Machine-learning estimates, not calculations

surrogate HSE06 run on diamond cubic Si [Fd-3m], Bi on Si's site next to Pd on Si's site (remark: shallow levels aren't counted) finished: E(-/0) - E_VBM = 0.88 eV